Estimated by a model fitted to DFT

formula & method & W$_{sep}$ [J/m2] \\
\hline
film of NdSe(100) on YGa$_{2}$(10$\bar{1}$1) & estimated r2SCAN+rVV10 & 1.32 \\